Estimated by a model fitted to DFT

Q: What does surrogate HSE06 give for S on As's site next to Ta on Al's site in zinc-blende AlAs (remark: shallow levels aren't counted)?
A: The transition level above valence band (+3/+2) is 0.21 eV.